CaB2CrO6 (P-1); ML-r2SCAN+U and HSE06; infrared intensity IIR of the strongest IR-active phonon: 4858 km/mol
monoclinic AgZnNiF₆ (C2/c, No. 15); ML-r2SCAN+U and HSE06; infrared intensity IIR of the strongest IR-active phonon: 465 km/mol
orthorhombic Sr₂MnHfS₅ (Cmc2₁, No. 36); ML-r2SCAN and HSE06; infrared intensity IIR of the strongest IR-active phonon: 862 km/mol
triclinic Y₂GaScO₆ (P1, No. 1); ML-r2SCAN+U and HSE06; infrared intensity IIR of the strongest IR-active phonon: 1148 km/mol
monoclinic Sb₂O₅ (C2/m, No. 12); ML-DFT (r2SCAN); infrared intensity IIR of the strongest IR-active phonon: 1197 km/mol
CsNa2CoO2 (I4mm); ML-DFT (r2SCAN); infrared intensity IIR of the strongest IR-active phonon: 843 km/mol
monoclinic Ag₂CdGeSe₃S (Cm, No. 8); ML-r2SCAN+rVV10 and r2SCAN; infrared intensity IIR of the strongest IR-active phonon: 343 km/mol
Mg2In2Te5 (C2/c); ML-r2SCAN+rVV10 and r2SCAN; infrared intensity IIR of the strongest IR-active phonon: 501 km/mol
monoclinic Mn₄In₄Mo₃WO₁₆ (P2/c, No. 13); ML-r2SCAN+U and HSE06; infrared intensity IIR of the strongest IR-active phonon: 3457 km/mol
tetragonal B₄C₂SeS (I-4, No. 82); ML-DFT (r2SCAN); infrared intensity IIR of the strongest IR-active phonon: 1704 km/mol
trigonal Bi₂TeO₆ (P321, No. 150); ML-DFT (r2SCAN); infrared intensity IIR of the strongest IR-active phonon: 1490 km/mol
tetragonal RaAs₂O₄ (P4₂/mcm, No. 132); ML-r2SCAN+rVV10 and r2SCAN; infrared intensity IIR of the strongest IR-active phonon: 1728 km/mol
rhombohedral Sr₃LaInS₆ (R-3c, No. 167); ML-r2SCAN+rVV10 and r2SCAN; infrared intensity IIR of the strongest IR-active phonon: 1422 km/mol
tetragonal CsPO₂N₂H₄ (P4₃2₁2, No. 96); ML-DFT (r2SCAN); infrared intensity IIR of the strongest IR-active phonon: 706 km/mol
defect chalcopyrite HgAl₂S₄; ML-r2SCAN+rVV10 and r2SCAN; infrared intensity IIR of the strongest IR-active phonon: 1059 km/mol
Al4LiV3O12 (P-1); ML-r2SCAN+U and HSE06; infrared intensity IIR of the strongest IR-active phonon: 2697 km/mol
monoclinic GaBPbO₄ (Cm, No. 8); ML-DFT (r2SCAN); infrared intensity IIR of the strongest IR-active phonon: 1239 km/mol
monoclinic C₁₇H₁₆ClNO (P2₁, No. 4); ML-DFT (r2SCAN); infrared intensity IIR of the strongest IR-active phonon: 871 km/mol
tetragonal ZnPt(CO)₄ (P4₂/mcm, No. 132); ML-DFT (r2SCAN); infrared intensity IIR of the strongest IR-active phonon: 2372 km/mol
Al(NH3)PO4 (P3); ML-DFT (r2SCAN); infrared intensity IIR of the strongest IR-active phonon: 1438 km/mol
SrCaNCl (P1); ML-DFT (r2SCAN); infrared intensity IIR of the strongest IR-active phonon: 665 km/mol
rhombohedral SrCa(CO₃)₂ (R-3, No. 148); ML-DFT (r2SCAN); infrared intensity IIR of the strongest IR-active phonon: 5246 km/mol
Mg3VAt4 (P2/c); ML-r2SCAN+U and HSE06; infrared intensity IIR of the strongest IR-active phonon: 336 km/mol
triclinic Cs₄NaBe₄Ag₂P₅ (P1, No. 1); ML-r2SCAN+rVV10 and HSE06; infrared intensity IIR of the strongest IR-active phonon: 1282 km/mol